crystal, theory, γ_int [J/m2]
Sc₃CoC₄/β-Ga₂O₃(2̄01) interface, ML-DFT (r2SCAN), -3.94
ErAs on Ga2AsP(110), ML-DFT (r2SCAN), 0.84
Pt on InP(001), ML-DFT (r2SCAN), -1.05
"Pt2Ga3 on Si(110), with segregated Hf", ML-DFT (r2SCAN), 0.33
"YIn/Si(110) interface, with Sn segregation", ML-DFT (r2SCAN), 0.07
Ni₂Ge/InAlAs₂(110) interface, ML-DFT (r2SCAN), 1.01
YSb/ZnO(0001) interface, ML-DFT (r2SCAN), -2.42
ScNi on InAlP2(110), ML-DFT (r2SCAN), -0.90
V on H-terminated diamond(111), ML-DFT (r2SCAN), 1.63
ScPd3 on AlP(110), ML-DFT (r2SCAN), 0.50
AuGa2 on ZnTe(001), ML-DFT (r2SCAN), 0.58
TaCo2Ga on ZnO(0001), ML-DFT (r2SCAN), 0.56
"TiP on Si(111), with segregated Sb", ML-DFT (r2SCAN), 1.39
TaPd₃/F-terminated diamond(001) interface, ML-DFT (r2SCAN), -2.17
Ag₃In/GaN(0001̄) interface, ML-DFT (r2SCAN), 1.30
"HfC on Si(001), with segregated Bi", ML-DFT (r2SCAN), 1.50
NiSb on F-terminated diamond(111), ML-DFT (r2SCAN), -4.68
PtTe on 6H-SiC(0001), ML-DFT (r2SCAN), 0.75
NbSi2 on ZnO(0001), ML-DFT (r2SCAN), -0.11
HfOs/InAlAs₂(001) interface, ML-DFT (r2SCAN), 0.92
TaN/BeTe(110) interface, ML-DFT (r2SCAN), -0.52
WSi₂/AlGaAs₂(110) interface, ML-DFT (r2SCAN), 1.97
TiSi on InGaP2(001), ML-DFT (r2SCAN), 0.48
ZrC on AlSb(110), ML-DFT (r2SCAN), 0.79
VP/BeTe(110) interface, ML-DFT (r2SCAN), 1.62
YPb2 on c-BN(001), ML-DFT (r2SCAN), 3.19
YAs/ZnSe(110) interface, ML-DFT (r2SCAN), -0.36
ScB₂/AlP(001) interface, ML-DFT (r2SCAN), 1.09
VPt/ZnO(0001̄) interface, ML-DFT (r2SCAN), -0.66
Ta₂B/β-Ga₂O₃(100) interface, ML-DFT (r2SCAN), 0.12
Fe₃Ge/4H-SiC(0001̄) interface, ML-DFT (r2SCAN), 2.85
RhGa/AlAs(110) interface, ML-DFT (r2SCAN), 0.90